Estimated by a model fitted to DFT

crystal & symmetry & system & method & remark & result \\
\hline
MgO & Fm-3m & vacancy of O next to interstitial Mn & ML-HSE06 hybrid DFT & shallow levels aren't counted & transition level above valence band (+3/+2) 2.25 eV \\
HfO$_{2}$ (hafnium oxide) & P2$_{1}$/c & Pd$_\text{i}$ migration, monoclinic, triply positive & ML-r2SCAN meta-GGA & - & migration barrier 3.5 eV \\
zinc-blende SiGe & F-43m & W on Ge's site next to interstitial Na, an ordered alloy & surrogate HSE06 hybrid DFT & - & binding energy (positive if they attract) (W_Ge(0) + Na_i(+1) + e⁻ → W_Ge–Na_i(0)) 0.4 eV \\
ceria (CeO2) & Fm-3m & Na on Ce's site next to Zn on Ce's site & ML-predicted HSE06 hybrid DFT & shallow levels aren't counted & transition level above valence band (0/-1) 0.91 eV \\
Ga2O3 & C2/m & vanadium migration by the interstitial mechanism, β-phase, charge +1 & ML-r2SCAN meta-GGA & - & migration barrier 0.81 eV \\
GaAs (gallium arsenide) & - & P$_\text{Ga}$–N$_\text{As}$ center & ML-predicted HSE06 hybrid DFT & shallow levels aren't counted & transition level above valence band (+1/0) 0.38 eV \\
TiO2 & P42/mnm & Mo migration by the vacancy mechanism, rutile, on Ti's site, paired with a vacancy of Ti, charge -2 & estimated HSE06 hybrid DFT & - & migration barrier 2.3 eV \\
InGaZnO4 & P2/m & Sc on In's site next to W on In's site, an ordered alloy & surrogate HSE06 hybrid DFT & - & binding energy (positive if they attract) (between neutral defects) 0.08 eV \\
zinc-blende CdTe & F-43m & P on Te's site next to interstitial Te & surrogate HSE06 hybrid DFT & - & binding energy (positive if they attract) (P_Te(-1) + Te_i(0) → P_Te–Te_i(-1)) 0.47 eV \\
hexagonal La2O3 & P-3m1 & Sr on La's site next to interstitial Mn & ML-predicted HSE06 hybrid DFT & - & binding energy (positive if they attract) (Sr_La(-1) + Mn_i(-1) → Sr_La–Mn_i(-2)) 0.09 eV \\
monoclinic ZrO$_{2}$ & - & Cu$_\text{Zr}$–Cl$_\text{O}$ center & ML-predicted HSE06 hybrid DFT & - & binding energy (positive if they attract) (Cl_O(+1) + Cu_Zr(-1) → Cl_O–Cu_Zr(0)) 1.84 eV \\
Si & - & Fe$_\text{i}$–Cu$_\text{i}$ center & ML-HSE06 hybrid DFT & - & binding energy (positive if they attract) (Cu_i(0) + Fe_i(0) → Cu_i–Fe_i(0)) 0.42 eV \\
α-quartz SiO$_{2}$ & - & O$_\text{i}$–F$_\text{O}$ center & ML-HSE06 hybrid DFT & shallow levels aren't counted & transition level above valence band (+1/0) 1.49 eV \\
zinc-blende BAs & - & Mn$_\text{i}$–S$_\text{As}$ center & surrogate HSE06 hybrid DFT & - & binding energy (positive if they attract) (Fermi level at the valence band's top) -0.36 eV \\
ZnSe & F-43m & Si migration by the vacancy mechanism, zinc-blende, on Se's site, paired with a vacancy of Se, charge -2 & surrogate r2SCAN meta-GGA & - & migration barrier 2.39 eV \\
wurtzite AlN & P63mc & Si on Al's site next to interstitial Al & ML-predicted HSE06 hybrid DFT & - & binding energy (positive if they attract) (Si_Al(-1) + Al_i(-1) → Si_Al–Al_i(-2)) 2.39 eV \\